# Predictions of a model fitted to DFT for possibly hypothetical materials (not simulated directly)

With an ML model of a dielectric-dependent hybrid+SOC, we obtain for Pb$_{0.5}$Sr$_{0.5}$TiO$_{3}$/BiSc$_{0.75}$Al$_{0.25}$O$_{3}$ grown on KTaO$_{3}$(001) (remark: this method failed a lab check) a conduction band offset ΔE<sub>c</sub> (positive if lower in the first layer) of 0.65 eV.
Calculations on the xenon(100)/rhombohedral gallium oxide (10-11) heterointerface with ML-r²SCAN+rVV10 with HSE06 band edges yield a valence band offset ΔE<sub>v</sub> (positive if lower in the substrate) of 0.76 eV.
Calculations on Ag<sub>3</sub>La<sub>5</sub> [P4/mmm] with ML-r2SCAN yield a formation energy from the elements of -0.18 eV atom⁻¹.
With ML-r2SCAN, we obtain for amorphous In72H19Ni9 at 1.996 g/cm³ (remark: a learned potential made the glass) a zero-frequency dielectric constant of 20.3.
With ML-r2SCAN, we obtain for the (0001) face of Hf<sub>2</sub>In<sub>2</sub>N [P-3m1] a γ<sub>surf</sub> of 0.75 J m-2.
Calculations on Co<sub>3</sub>IrY<sub>2</sub> [R-3m] with ML-r2SCAN yield a compression modulus of 131 GPa.
With ML-r2SCAN, we obtain for amorphous SiO2/HfO2 with an oxide layer of 75% Zr and 25% Dy (remark: a learned potential made the glass; this method failed a lab check; the HfO2 is largely crystalline) a Vth change of -0.156 V.
With ML-HSE06, we obtain for the (11-26) face of HfO<sub>6</sub>Sn<sub>2</sub>Ti [R3] (from the bulk band edges) an E<sub>vac</sub> − E<sub>VBM</sub> of 5.55 eV.
Calculations on (In,Sr)O<sub>x</sub>-inserted amorphous SiO<sub>2</sub>/HfO<sub>2</sub> (inserted cations: 75% In, 25% Sr) with ML-r2SCAN (remark: a learned potential made the glass; this method failed a lab check; the HfO2 is largely crystalline) yield a Vth change of -0.513 V.
With ML-r²SCAN+rVV10, we obtain for NaAlSe2 [I4/mcm] a hole effective mass of 0.90 mₑ.
With ML-r2SCAN, we obtain for Au<sub>15</sub>Co<sub>2</sub>Cr<sub>2</sub>GaSc<sub>4</sub> [I-42m] a formation energy from the elements of -0.43 eV atom⁻¹.
With ML-HSE06, we obtain for F<sub>O</sub> in CaCdO<sub>2</sub> [Pna2<sub>1</sub>] (remark: further charges may be stable) a (+1/0) CTL above the VBM of 2.79 eV.
With ML-r²SCAN+rVV10 with HSE06 band edges, we obtain for the Mg<sub>2</sub>PN<sub>3</sub>(100)/Ba<sub>2</sub>ZnO<sub>3</sub>(010) heterointerface a valence band offset ΔE<sub>v</sub> (positive if lower in the substrate) of 1.08 eV.
Calculations on amorphous Te-S-Ga-Ta (22 at.% S, 19 at.% Ga and 7 at.% Ta, balance Te) with ML-HSE06 (remark: a learned potential made the glass) yield an estimated band gap (tail states excluded) of 1.48 eV.
Calculations on the lithium chloride (100)/hexagonal silicon nitride (10-10) heterointerface with ML-r²SCAN+rVV10 with HSE06 band edges yield a valence band offset ΔE<sub>v</sub> (positive if lower in the substrate) of -1.51 eV.
With ML-r²SCAN+rVV10, we obtain for monolayer Sb2Te3 on CoSi2(111) an unrelaxed interfacial cleavage energy of 0.66 J m-2.
Calculations on InP/InAs0.5P0.5 on GaAs(001) with ML-HSE06+SOC (remark: this method failed a lab check) yield a conduction band offset ΔE<sub>c</sub> (positive if lower in the first layer) of -0.21 eV.
Calculations on the cadmium selenide (10-10)–Ti<sub>3</sub>Pt<sub>5</sub> interface with ML-r2SCAN yield an interfacial energy γ of 0.86 J m-2.
Calculations on Al<sub>2</sub>MgTe<sub>6</sub>Zn<sub>2</sub> [C2] (at 300 K) with ML-r²SCAN+rVV10 yield a κ<sub>L</sub> (isotopically pure) of 5.5 W/(m K).
With ML-r2SCAN, we obtain for Al<sub>2</sub>BaSi<sub>2</sub>Sr [Immm] a compression modulus of 51.0 GPa.
With ML-r²SCAN+D3, we obtain for amorphous Te-S-Se-Si (29 at.% S, 21 at.% Se and 18 at.% Si, balance Te) (remark: a learned potential made the glass) an estimated band gap (tail states excluded) of 1.47 eV.
Calculations on Ca and Mg on each other's sites in CaMgGe2O6 [C2/c] (charge: 0) with ML-r2SCAN yield an E<sub>f</sub> (close antisite pair) of 1.28 eV.
With ML-r²SCAN+rVV10, we obtain for single-layer MoSi<sub>2</sub>N<sub>4</sub> supported on lead(111) an unrelaxed interfacial cleavage energy of 0.32 J m-2.
Calculations on amorphous Te-Ge-As-Si (32 at.% Ge, 21 at.% As and 11 at.% Si, balance Te) with ML-r²SCAN with HSE06's shift (remark: a learned potential made the glass; this method failed a lab check) yield an estimated optical band gap E<sub>g</sub> from the Tauc plot of 0.56 eV.